# Approximate values from a learned model for materials that may not exist

- Be4HgTe3Se8 in Pmmn: ML-r2SCAN+rVV10 hole mass 0.54 m_e
- Ca3Au on top of Si (001), with Te segregation: ML-r2SCAN with HSE06 band edges (remark: this method failed a lab check) electron barrier 0.23 eV
- C14H12CdCl6O2Se2 in P21/c: ML-r2SCAN+rVV10 hole mass 6.2 m_e
- In0.0625Al0.9375As0.1875P0.8125/AlxGa1−xAs (x = 0.125) heterojunction (substrate: In0.875Ga0.125As0.1875P0.8125(110)): ML-HSE06+SOC (remark: this method failed a lab check) hole barrier from the first layer into the second -0.65 eV
- Ca2Sc2S5 in P-3m1, Li on Ca's site: ML-r2SCAN+rVV10 with HSE06 band edges (remark: further charges may be stable) transition level above valence band (0/-1) 0.27 eV
- TlF3 in R-3c: ML-DFT-r2SCAN (remark: without LO-TO splitting) top optical phonon 519 cm⁻¹
- SrW12(100) slab in Fm-3m: ML-DFT-r2SCAN work function 3.66 eV
- FrSrVSe4 in P2_1/m: ML-r2SCAN+rVV10 shear modulus 9.0 GPa
- CdSbP in C2, silicon substituting for phosphorus: ML-r2SCAN+rVV10 with HSE06 band edges (remark: further charges may be stable) transition level above valence band (0/-1) 0.00 eV
- LaCu2 on Ge(001): ML-DFT-r2SCAN interface energy -1.07 J/m²
- SrGaS3 in C2/c: ML-r2SCAN and r2SCAN+rVV10 static permittivity 9.7
- melt-quenched amorphous Ge–As–Sb–Se (14 at.% Ge, 3 at.% As, 65 at.% Sb and 18 at.% Se): ML-DFT-r2SCAN (remark: a learned potential made the glass) static dielectric constant 38.5